Approximate values: calculated results with some random noise added.

In this work, the pairing energy (positive means attraction) for neutral defects for the Si<sub>In</sub>–Hf<sub>In</sub> center in bixbyite indium oxide at the approximate HSE06 hybrid DFT level is 0.46 eV.
The approximate HSE06 hybrid DFT functional places the pairing energy (positive means attraction) for neutral defects for the Ga<sub>Al</sub>–Ga<sub>Al</sub> center in wurtzite aluminum nitride (P6<sub>3</sub>mc) at about 0.4 eV.
In the case of the Zn<sub>Ga</sub>–Si<sub>Ga</sub> center in CuAu-I ordered InGaAs<sub>2</sub> (P-4m2, an ordered alloy), the pairing energy (positive means attraction) for neutral defects from approximate HSE06 hybrid DFT is about 0.87 eV.
Checked the approximate HSE06 hybrid DFT pairing energy (positive means attraction) for neutral defects for the V<sub>O</sub>–Si<sub>Zn</sub> center in wurtzite zinc oxide and got about -1.06 eV.
What does approximate HSE06 hybrid DFT give for the pairing energy (positive means attraction) for neutral defects of the V<sub>Hf</sub>–S<sub>O</sub> center in baddeleyite-type hafnium oxide (remark: S_O–v_Hf(0) can rearrange into a lower defect; S_O–v_Hf can rearrange into a lower defect; the host may rearrange around v_Hf(0))? 7.5 eV.
According to approximate HSE06 hybrid DFT, the pairing energy (positive means attraction) for neutral defects for the V<sub>La</sub>–N<sub>O</sub> center in hexagonal lanthanum oxide (remark: the host may rearrange around N_O–v_La(0); the host may rearrange around v_La(0)) equals about 4.06 eV.
The pairing energy (positive means attraction) for neutral defects that approximate HSE06 hybrid DFT assigns to the V<sub>P</sub>–N<sub>P</sub> center in ZB indium phosphide is 0.09 eV.
In this work, the pairing energy (positive means attraction) for neutral defects for Ge on Zr's site next to Hf on Zr's site in monoclinic ZrO2 (P21/c) at the approximate HSE06 hybrid DFT level is 0.10 eV.
We consider the P<sub>Se</sub>–Cl<sub>Se</sub> center in 2H-tungsten diselenide, for which the approximate HSE06 hybrid DFT pairing energy (positive means attraction) for neutral defects is 2.02 eV.
What does approximate HSE06 hybrid DFT give for the pairing energy (positive means attraction) for neutral defects of the V<sub>O</sub>–Si<sub>Ge</sub> center in argutite (germanium dioxide)? about 0.19 eV.
Based on approximate HSE06 hybrid DFT, the pairing energy (positive means attraction) for neutral defects for the V<sub>O</sub>–N<sub>O</sub> center in sinoite (disilicon dinitride oxide) is estimated at -0.37 eV.
Result for the Sr<sub>La</sub>–Si<sub>La</sub> center in A-lanthanum oxide, approximate HSE06 hybrid DFT level, pairing energy (positive means attraction) for neutral defects: about 4.4 eV.
The approximate HSE06 hybrid DFT data give the pairing energy (positive means attraction) for neutral defects for the V<sub>Ge</sub>–Si<sub>Ge</sub> center in diamond-cubic germanium as about 0.19 eV.
According to approximate HSE06 hybrid DFT, the pairing energy (positive means attraction) for neutral defects for the F<sub>i</sub>–Pt<sub>Si</sub> center in diamond cubic silicon (Fd-3m) equals about 1.42 eV.
For the pairing energy (positive means attraction) for neutral defects for the H<sub>i</sub>–In<sub>Sn</sub> center in rutile tin dioxide (P4<sub>2</sub>/mnm), the approximate HSE06 hybrid DFT value is 2.70 eV.
For the Y<sub>Al</sub>–Ga<sub>Al</sub> center in α-alumina (R-3c), the approximate HSE06 hybrid DFT pairing energy (positive means attraction) for neutral defects is about 0.04 eV.
For the W<sub>Hf</sub>–C<sub>O</sub> center in monoclinic hafnium oxide (P2<sub>1</sub>/c) (remark: C_O–W_Hf can rearrange into a lower defect), the pairing energy (positive means attraction) for neutral defects expected from approximate HSE06 hybrid DFT is 3.54 eV.
Approximate HSE06 hybrid DFT pairing energy (positive means attraction) for neutral defects for La on Hf's site next to N on O's site in HfO2 (Pca21): about 2.0 eV.
